Estimates, from a fitted model

# ML-estimated static relative permittivity; ML-estimated indentation hardness [GPa]; ML-estimated highest phonon frequency [cm⁻¹]; ML-estimated heat of formation [eV/atom]
Lu2Hf2O7 = 31, 13.7, 809, -3.80
NaHo2HO3 = 16, 5.9, 1081, -2.89
NaSc(SO₄)₂ = 7.5, 4.19, 1249, -2.25
LaLuO₅Pb = 18, 7.0, 643, -2.79
TbSiTaO₆ = 20, 8.8, 1059, -3.40
Ba₁.₉₂Nd₀.₀₄La₀.₀₄NaGe₂S₅.₂₅O₁.₇₅ = 9, 2.49, 731, -1.67
Ca₀.₅₁Sr₀.₄₉MnO₃ (calcium strontium manganese oxide) = 37, 10.1, 734, -2.56
CaCr₂S₄ (calcium chromium sulfide) = 12, 3.99, 382, -1.31